Task: estimate the ML-r²SCAN, quasi-harmonic to first order result for Tl₃Hg₂F₄ in No. 166.
Answer: mean linear thermal expansion coefficient at 300 K from r2SCAN 28.9 10⁻⁶/K

Q: What does ML-r²SCAN with HSE06 band edges give for U vacancy in BaPuZr2UPbO12 in P-1 (remark: further charges may be stable)?
A: The transition level ε(0/-) measured from the VBM is 1.13 eV.

Q: What does ML-r²SCAN+rVV10 give for LiPb₂GaBr₆ in No. 146?
A: The formation energy is -1.03 eV per atom.

Task: estimate the ML-r²SCAN+rVV10 result for the CoSi₂(110)–GaSe monolayer interface.
Answer: work of adhesion W_adh for rigid separation 0.42 J/m2

Q: What does ML-r2SCAN give for YCoP₂Pt₆ in No. 205?
A: The compression modulus is 199 GPa.

Task: estimate the ML-r2SCAN result for a crystalline MoRuN₂ gate electrode on Al₂O₃ (remark: a learned potential made the glass).
Answer: work of adhesion Wad for rigid separation 1.56 J/m2

Q: What does ML-r²SCAN+rVV10 give for the Cd(0001)/delafossite-type CuAlO₂(011̄2) interface (remark: this method failed a lab check)?
A: The work of separation W_sep is 0.65 J/m2.

Q: What does ML-r2SCAN give for a (130)-oriented niobium-germanium surface in No. 86?
A: The E_vac − EF is 3.90 eV.

Task: estimate the ML-r²SCAN+rVV10 result for Na2LiHg2PbS4 in C2/c.
Answer: me* 0.54 m_0

Q: What does ML-r²SCAN with HSE06's shift give for amorphous Al41Hf23Co20Si16 oxide (remark: a learned potential made the glass; this method failed a lab check)?
A: The predicted Tauc band gap is 4.65 eV.

Q: What does an ML model of the study of adsorption in HSE06+D4 (starting from r²SCAN's structures) give for a (011̄8)-oriented SrScV₆Cr₂Ir surface in No. 166?
A: The CO adsorption energy (HSE06+D4) is -3.43 eV.

Q: What does ML-r²SCAN with HSE06 band edges give for Cu2Sb on InAlAs2(110) (remark: this method failed a lab check)?
A: The barrier height ΦBn is 0.62 eV.

Q: What does ML-r2SCAN give for Mg₂Ti₃Ta₄O₁₈ in No. 14?
A: The effective hole mass is 5.2 m_0.

Q: What does ML-r2SCAN give for a neutral N vacancy in Ba2AgGaN in P21/m (N-rich)?
A: The defect formation energy is 1.41 eV.

Task: estimate the ML-r²SCAN+rVV10 with HSE06 band edges result for the Os(0001)/rock salt-type NaF(110) interface.
Answer: barrier height ΦBn 3.76 eV

Task: estimate the ML-r²SCAN+rVV10 result for a (100)-oriented Li₂AgAs surface in No. 62.
Answer: E_surf 0.64 J/m2

Task: estimate the ML-r²SCAN+rVV10 with HSE06 band edges result for Fm-3m HoAs(100) on P-3m1 Rb2PtC2(11-20) (remark: this method failed a lab check; 4f levels left out).
Answer: barrier height ΦBn 0.80 eV

Task: estimate the ML-r2SCAN result for Na in Ta at 650 K.
Answer: segregation free energy at grain boundaries (ΔF_seg) -1.01 eV

Task: estimate the ML-r²SCAN with HSE06 band edges result for a Ti₃Au contact to AlGaSb₂(110) (remark: this method failed a lab check).
Answer: barrier height ΦBn 0.37 eV

Task: estimate the ML-r²SCAN+rVV10 result for a film of KBr(110) on KDyS₂(101̄4) (remark: this method failed a lab check).
Answer: work of separation W_sep 0.36 J/m2

Task: estimate the ML-r2SCAN result for a (112)-oriented SmOs₂Si₂ surface in No. 139.
Answer: E_surf 1.98 J/m2

Task: estimate the ML-r2SCAN result for Cu₄ZnInC₂ in No. 187.
Answer: unscreened plasma frequency 5.42 eV

Q: What does ML-r²SCAN with HSE06 band edges give for the Niᵢ defect in MgNiS₂ in No. 156 (in the growth environment that most promotes this defect) (remark: further charges may be stable)?
A: The midgap formation energy is 1.25 eV.

Q: What does ML-r²SCAN+rVV10 with HSE06 band edges give for AgCl(110)/CuGaS₂(101)?
A: The valence band step from CuGaS₂ to AgCl is -0.93 eV.